Approximate values: calculated results with some random noise added.

With approximate r2SCAN+rVV10 with HSE06 band edges, the valence offset (film less substrate) for orthorhombic Ba2ZnAs2(110) on top of enargite-type Cu3PSe4(010) is 0.98 eV.
The approximate hybrid DFT (HSE06) prediction for the binding energy (positive if they attract) (between neutral defects) of the (Be_i–P_N) defect complex in GaN (gallium nitride) (remark: the host may rearrange around P_N–Be_i(0)) is 0.1 eV.
System: the (Ga_Ge–Al_Ge) defect complex in rutile germania; functional: approximate hybrid DFT (HSE06); binding energy (positive if they attract) (between neutral defects): about 0.12 eV.
For half-Heusler YPtSb(100) on top of scheelite HfGeO4(001), the approximate r2SCAN+rVV10 with HSE06 band edges conduction offset (film less substrate) is -0.6 eV.
Turning to zircon TbVO4(110) on top of cuprite Cu2O(111) (remark: 4f levels left out), the approximate r2SCAN+rVV10 with HSE06 band edges conduction offset (film less substrate) amounts to -0.31 eV.
Estimated shift of the band offsets (In0.5Ga0.5P less GaAs) for B_Ga or B_In at the In0.5Ga0.5P/GaAs(001) interface (1.56×10¹⁴ atoms/cm²) (approximate DFT (r2SCAN)): 0.0 eV.
We consider P substituting for Ge or Si at the Si0.5Ge0.5/Si(001) heterointerface (1.69×10¹⁴ atoms/cm²) (remark: the alloy is an ordered stand-in), for which the approximate hybrid DFT (HSE06) segregation energy (from the interior of Si0.5Ge0.5) is about -0.1 eV.
Checked the approximate hybrid DFT (HSE06) binding energy (positive if they attract) (Fermi level at the conduction band's bottom) for the (Ga_Cd–Cl_Te) defect complex in CdTe (cadmium telluride) and got about 0.7 eV.
With exchange and correlation described by approximate r2SCAN (VASP, relaxed), the shift of the electron barrier for P for Ge in plane 2 (site 3, with 1 Ge and 3 Si as neighbours) at a contact of amorphous Ti0.33(Si,Ge)0.67 on Si0.5Ge0.5, sample 3 is -0.5 eV.
The entry for the litharge-structured SnO(001)–Cu(001) interface records the approximate r2SCAN+rVV10 with HSE06 band edges electron barrier as about 0.22 eV.
Going by approximate PBE0, the transition level above valence band (0/-2) for the (Ga_Zr–F_O) defect complex in monoclinic zirconium dioxide should be 5.6 eV.
[approximate hybrid DFT (HSE06)] The binding energy (positive if they attract) (between neutral defects) for the (V_O–In_Sn) defect complex in rutile tin dioxide (P42/mnm) is about 2.75 eV.
Density functional theory with approximate r2SCAN+rVV10 with HSE06 band edges puts the conduction offset (film less substrate) for tetragonal BaHI(001) on top of B1 MgO(100) at about -3.30 eV.
Going by approximate DFT (r2SCAN), the upper bound on the migration barrier (in all three dimensions) for Ca interstitial migration in YF3 (yttrium fluoride) (Pnma, orthorhombic, q=+2) should be about 1.7 eV.
